Sm2Mn3Sb4S12 (space group P-1, No. 2)
functional: ML-r2SCAN, of the electrons alone, at long wavelengths
real part of the refractive index: 3.09

HgCd2TeS2 (space group Cmc2_1, No. 36)
functional: ML-r2SCAN and r2SCAN+rVV10
real part of the refractive index: 2.70

Sr2CaV2O8 (space group R-3m, No. 166)
functional: ML-HSE06
real part of the refractive index: 1.87

Sr2MgNAs (space group Cmc2_1, No. 36)
functional: ML-HSE06
real part of the refractive index: 2.59

Be2(Se2O5)(SeO3) (space group P-1, No. 2)
functional: ML-HSE06
real part of the refractive index: 1.74

KPr3Zr2Sb4O19 (space group P-1, No. 2)
functional: ML-r2SCANh, of the electrons alone, at long wavelengths
real part of the refractive index: 1.90

GaSiSbSe (space group P3m1, No. 156)
functional: ML-HSE06
real part of the refractive index: 3.05

Na2CuCoS4 (space group Fddd)
functional: ML-HSE06
real part of the refractive index: 2.73

Mg3CdSe4 (space group P-4m2)
functional: ML-r2SCAN, of the electrons alone, at long wavelengths
real part of the refractive index: 2.17

SrBeO2 (space group Cmcm, No. 63)
functional: ML-PBEsol+U
real part of the refractive index: 1.83

TmWO4Br (space group P-1)
functional: ML-r2SCAN
real part of the refractive index: 1.89

RbAs (space group P212121)
functional: ML-r2SCAN and r2SCAN+rVV10
real part of the refractive index: 2.50

YCl3O8 (space group R-3m, No. 166)
functional: ML-HSE06
real part of the refractive index: 1.604

AgZrO(AsO4) (space group C2/c, No. 15)
functional: ML-HSE06
real part of the refractive index: 1.90

BaSr(CO3)2 (space group C2/c)
functional: ML-r2SCAN
real part of the refractive index: 1.634

Ga2S3 (space group R-3c)
functional: ML-HSE06
real part of the refractive index: 2.87